These notes report only estimates from a machine-learned model of what the named methods would give, not calculations or measurements. Some random noise has been added.

ML-r2SCAN predicts the relaxed separation work for Ti-ended 211 MAX-type Ti2AlC(0001) coated with Pb(001), with 8.3e14 Si atoms per square centimetre at the boundary (remark: not checked against measurements) to be 1.20 J/m2.
For Pd(001) on rock salt-type MgO(110) with N at 0.75 monolayer coverage where the two meet (remark: this method failed a lab check: a work of adhesion's change between two substrates), the ML-r2SCAN+rVV10 relaxed work of separation (impurity left on the energetically preferred surface) is about 0.5 J/m².
Note that the ML-r2SCAN+rVV10 relaxed interfacial work of separation for Ca(001) in contact with WC-ended W2C(110) (ζ-Fe2N structure) across an interface containing Cl at a dose of 1.3e15 cm^-2 (remark: this method has passed no lab check, and failed one on pairs that react) is 1.2 J/m².
The interfacial work of separation (both surfaces relaxed, impurity retained by the one that binds it more strongly) obtained with ML-r2SCAN for the Mg(0001)/TiB(101) (FeB structure) junction incorporating Cr at 1/2 monolayer coverage (remark: not checked against measurements) is 2.4 J/m2.
For a film of W(110) on rock salt-type HfC(001) with 12.8 atoms/nm² of F at the interface (remark: this method has passed no lab check, and failed one on pairs that react), the relaxed separation work expected from ML-r2SCAN+rVV10 is 1.29 J/m2.
[ML-r2SCAN] The relaxed separation work (lower of the values for leaving the impurity on the film or on the substrate) for the Pt(111)/AlF3(01-12) (rhombohedral trifluoride structure) boundary decorated with S at 0.20 monolayer coverage (remark: not checked against measurements) is about 0.03 J/m2.
The relaxed separation energy per unit area obtained with ML-r2SCAN+rVV10 for Ir(001) deposited over an amount of C equivalent to 0.18 ML on TiO2(100) (rutile structure) (remark: this method failed a lab check: a work of adhesion's change between two substrates) is about 0.7 J/m².
With the ML-r2SCAN+rVV10 functional, the interfacial work of separation for Al(111) bonded to C49-type TiSi2(010) with O at an areal density of 5.6 nm^-2 in between (remark: this method has passed no lab check, and failed one on pairs that react) works out to about 1.6 J/m².
According to ML-r2SCAN+rVV10, the relaxed separation energy per unit area for the Cr(110)/Ta-ended TaN(0001) (tungsten carbide structure) junction incorporating 2.7 atoms/nm² of N (remark: this method has passed no lab check, and failed one on pairs that react) equals about 4.46 J/m².
If you need the interfacial work of separation for In(101) on ζ-Fe2N-type Mo2C(111) with 4.1e14 atoms/cm² of N between them (remark: not checked against measurements), ML-r2SCAN gives 1.50 J/m2.
Note on Nb(110) on Mo2C(111) (ζ-Fe2N structure) with 11.2 F atoms per square nanometre between them (remark: not checked against measurements): relaxed interfacial work of separation with ML-r2SCAN is 0.6 J/m2.
For the Cu(111)/Hf-ended aluminium diboride-type HfB2(0001) junction incorporating a sheet density of 7.8e14 Cl atoms per cm² (remark: this method has passed no lab check, and failed one on pairs that react), we find the ML-r2SCAN+rVV10 work of adhesion (energy per area to part the interface into relaxed surfaces, leaving the impurity where the energy is lower) to be about 0.59 J/m2.
